ML estimates for materials that may not exist (not first-principles results).

Crystal; Space group; Method; Remark; Predicted band gap [eV]
La3SbP2; R-3m; ML-HSE06; -; 0.0
La5Sb2Te2; Cmce; ML-HSE06; -; 0.0
Ba2Pd(AsO4)2; C2/m; ML-HSE06; -; 3.7
Na3Y2PuS6; C2/m; ML-HSE06; -; 2.7
Ba9Nd3Sc3SnSeS18; Pmmn; ML-HSE06; 4f levels left out; 1.6
SrAl2O4 (strontium monoaluminate); Pnma; ML-G₀W₀@HSE06 with spin-orbit coupling; -; 7.7
MgCoIrS4; Imma; ML-HSE06; -; 1.8
Na2CrMoO4; R-3; ML-HSE06; -; 3.1
In3(BiO4)2; I-43d; ML-HSE06; -; 0.0
Ce3Pu2Zr3O16; Cmc21; ML-HSE06; -; 2.8
Fr2NiGe; Amm2; ML-HSE06; -; 0.3
Mn5Fe5Ge2Ir6; P4/nmm; ML-HSE06; -; 0.0